{"compound": "Ba2IrNi", "space_group": "R3m", "method": "ML-PBEsol+SOC", "electron-phonon resistivity at 300 K [uOhm cm]": 41}
{"compound": "Lu₂Ni₂In", "space_group": "P4/mbm, #127", "method": "ML-r2SCAN meta-GGA", "electron-phonon resistivity at 300 K [uOhm cm]": 23}
{"compound": "Y₅Al₅In₄Ga₆", "space_group": "Amm2, #38", "method": "ML-PBEsol+SOC", "electron-phonon resistivity at 300 K [uOhm cm]": 32}
{"compound": "ScCuBi2", "space_group": "P4/nmm", "method": "ML-PBEsol+SOC", "electron-phonon resistivity at 300 K [uOhm cm]": 29}
{"compound": "Zr4BeY3N2", "space_group": "R3m", "method": "ML-r2SCAN meta-GGA", "electron-phonon resistivity at 300 K [uOhm cm]": 84}
{"compound": "TaFeNiTe4Ir2Pd", "space_group": "P63mc", "method": "ML-r2SCAN meta-GGA", "electron-phonon resistivity at 300 K [uOhm cm]": 101}
{"compound": "BeNb₆Li", "space_group": "R3̄m, #166", "method": "ML-r2SCAN meta-GGA", "electron-phonon resistivity at 300 K [uOhm cm]": 54}
{"compound": "Y₁₉ScIn₂Si₁₆Ir", "space_group": "Cmm2, #35", "method": "ML-GGA-PBEsol", "electron-phonon resistivity at 300 K [uOhm cm]": 122}
{"compound": "Nb₄ZnFe₇N₈", "space_group": "R3̄m, #166", "method": "ML-PBEsol+SOC", "electron-phonon resistivity at 300 K [uOhm cm]": 105}
{"compound": "In₇Ge₃", "space_group": "I4/mmm, #139", "method": "ML-GGA-PBEsol", "electron-phonon resistivity at 300 K [uOhm cm]": 23}
{"compound": "BaSrGa2Ge2", "space_group": "P63/mmc", "method": "ML-GGA-PBEsol", "electron-phonon resistivity at 300 K [uOhm cm]": 89}
{"compound": "La₆InSb", "space_group": "P4/mmm, #123", "method": "ML-r2SCAN meta-GGA", "electron-phonon resistivity at 300 K [uOhm cm]": 90}